These calculated values have been blurred a little, so none is exact

formula & system & method & binding energy for ($\mathrm{B_{C}}$-$\mathrm{C_{i}}$)′ from $\mathrm{B_{C}}$′ + $\mathrm{C_{i}}^{×}$ (energy cost of separating the pair) [eV] \\
\hline
4H-SiC & $\mathrm{B_{C}}$–$\mathrm{C_{i}}$ center & approximate HSE06 & 0.66 \\